Estimated by a model fitted to DFT

estimated DFT-r2SCAN gives W interstitial migration in Ga1 Sb1 (+1 charge state) a migration barrier of 1.01 eV.
surrogate DFT-r2SCAN gives Ca migration by the vacancy mechanism in Ti (P63/mmc) (hcp, on Ti's site, paired with a vacancy of Ti) a migration barrier of 0.97 eV.
ML-predicted DFT-r2SCAN predicts that K migration by the interstitial mechanism in SnO2 (P42/mnm) (rutile, charge +1) has a migration barrier of 0.43 eV.
ML-predicted DFT-r2SCAN predicts that the Se–vacancy pair moving on the Te sublattice in Te1 Zn1 (+1 charge state) has a migration barrier of 1.76 eV.